Predictions of a model fitted to DFT for real and hypothetical materials.

When Li8Ga3C18 in P3m1 is calculated with ML-DFT-r2SCAN, the phonon-limited resistivity at 300 K is 7.8 μΩ cm.
We ran ML-DFT-r2SCAN on CaAl8GaNi2 in P4/mcc and found that its formation energy is -0.35 eV per atom.
We ran ML-DFT-r2SCAN on Y₆Ru₅Ga in Immm, No. 71 and found that its plasma frequency is 4.27 eV.
When NiCu(0 0 1) in P4/mmm, No. 123 is calculated with ML-BEEF-vdW, on RPBE's structures, the adsorption energy of H by BEEF-vdW is -0.34 eV.
We ran ML-DFT-r2SCAN on Mo₃Ni₂AsN in Fd-3m, No. 227 and found that its shear modulus is 117 GPa.
We ran ML-r2SCAN+rVV10 on LiZn(100)/BaSnO₃(100) (remark: this method failed a lab check) and found that its work of separation is 2.47 J/m².
When amorphous Ta43Nb34La23 oxide is calculated with ML-DFT-r2SCAN (remark: a learned potential made the glass), the static dielectric constant is 20.5.
When CaGe on 3C-SiC(110) is calculated with ML-DFT-r2SCAN, the interface energy is 1.93 J/m².
When Ba4Lu6O13 in Iba2 is calculated with ML-DFT-r2SCAN, the electronic permittivity is 3.89.
We ran ML-DFT-r2SCAN on LaAuZn₃ in I4mm, No. 107 and found that its phonon-limited resistivity at 300 K is 33.6 μΩ cm.
We ran ML-r2SCAN+rVV10 on Ba₂LaGaO₅ in P2₁/c, No. 14 and found that its bulk modulus is 87 GPa.
We ran ML-r2SCAN+D3 on amorphous As40Sn19S22Ga19 (remark: a learned potential made the glass) and found that its formation energy is -0.22 eV/atom.
When GaCrSiO5 in P21/m is calculated with ML-HSEsol, the formation energy is -2.47 eV per atom.
We ran ML-HSE06 + SOC on In0.25Ga0.75As0.75Sb0.25/In0.75Al0.25As on InP(001) (remark: this method failed a lab check) and found that its hole barrier from the first layer into the second is 0.33 eV.
We ran ML-r2SCAN+rVV10 on LaAlTe₂ in Pm, No. 6 and found that its shear modulus is 35.7 GPa.
When Zn2AuAs in Fm-3m is calculated with ML-DFT-r2SCAN (remark: without LO-TO splitting), the highest zone-center phonon is 164 cm⁻¹.
When BIn₂ScO₆ in R3, No. 146 is calculated with ML-r2SCAN+U (remark: without LO-TO splitting), the highest zone-center phonon is 913 cm⁻¹.
When a CoAl(110)/C(110) (diamond structure) stack is calculated with ML-r2SCAN+rVV10 with HSE06 band edges, the electron barrier is 4.13 eV.
When NiCl₂(0001)/DyH₂(111) is calculated with ML-r2SCAN+rVV10 (remark: this method failed a lab check), the work of separation is 1.01 J/m².
When ZrIr₂/Si(111), with Ge segregation is calculated with ML-r2SCAN with HSE06 band edges (remark: this method failed a lab check), the electron barrier is 0.55 eV.
When non-crystalline Sb₁₂Se₈₈ is calculated with an ML model of a learned potential, the density is 4.46 g/cm³.
When a Nb-for-Hf substitution in HfW₂O₈ in P2₁3, No. 198 is calculated with ML-DFT-HSE06 (remark: further charges may be stable), the transition level above valence band (+1/0) is 3.66 eV.
We ran ML-r2SCAN+rVV10 with HSE06 band edges on NbB₂(11-20)/ferroelectric orthorhombic ZrO₂(100) (remark: this method failed a lab check) and found that its electron barrier is 1.64 eV.
When KAgHfTe₂S in Pnma, No. 62 is calculated with ML-DFT-r2SCAN, the shear modulus is 17.7 GPa.